Neural-network predictions.

GaN/In0.1875Al0.3125Ga0.5N interface, pseudomorphic on AlN(10−10); ML-HSE06 + SOC (remark: this method failed a lab check); electron barrier from the first layer into the second layer -0.2 eV
In0.3125Ga0.6875P0.125Sb0.875/In0.1875Al0.8125As0.1875Sb0.8125 interface, pseudomorphic on InP(001); ML-HSE06 + SOC (remark: this method failed a lab check); electron barrier from the first layer into the second layer 0.2 eV
In0.3125Ga0.6875As/AlAs0.6875Sb0.3125 interface, pseudomorphic on GaAs(001); ML-HSE06 + SOC (remark: this method failed a lab check); electron barrier from the first layer into the second layer 0.3 eV
ZnS/In0.625Al0.375As interface, pseudomorphic on HgS(001); ML-HSE06 + SOC (remark: this method failed a lab check); electron barrier from the first layer into the second layer -0.2 eV